However they are worded, all statements below give machine-learned estimates of the named method's results, not calculations or measurements. Some random noise has been added.

Within the ML-estimated DFT-r2SCAN approximation, the interfacial segregation energy (energy at the preferred interface site, taking the semiconductor interior as zero) for Ga at a site normally held by Ge in the interfacial region of a-Lu0.8Nb0.2O1.7/Ge(001) (remark: an idealized interface; a learned potential made the glass) takes the value -0.2 eV.
The predicted binding energy E_b (positive = bound) for neutral pair from neutral constituents for an interstitial Cr atom neighboring a vacancy on the O sublattice in alpha-alumina (R-3c, No. 167), using ML-estimated DFT-HSE06, is about 3.7 eV.
Density functional theory with ML-estimated DFT-HSE06 puts the pair binding energy (positive means attraction) for neutral pair from neutral constituents for a Co–Hf defect pair (Co_{i}–Hf_{i}) in zinc-blende SiGe (ordered alloy) at 1.5 eV.
Density functional theory with ML-estimated DFT-r2SCAN puts the bulk-to-interface transfer energy (dopant energy at the best interface site minus that in the semiconductor) for the Mn_i defect where Ga (α-gallium) meets Si(001) (remark: an idealized interface) at about -1.5 eV.
At the ML-estimated DFT-HSE06 level, the pairing energy (neutral defects, energy cost of separating the pair) for the complex formed by Cl on the O site and Cl on the O site (ClO–ClO) in quartz-type GeO2 is about 0.02 eV.
We report the ML-estimated DFT-HSE06 E_bind (positive if bound) for neutral pair from neutral constituents for interstitial Hf next to interstitial Ti in BN (F-43m) as 3.35 eV.
In ML-estimated DFT-r2SCAN, the interfacial work of separation associated with the Au(001)/TaC(001) boundary decorated with C at a coverage of 1.11 ML (remark: not checked against measurements) is 0.6 J/m².
Property: binding energy of the complex (positive means attraction) for neutral defects; system: Cl_Si–Sc_i in diamond cubic Si (Fd-3m, #227); ML-estimated DFT-HSE06 value: about 2.2 eV.
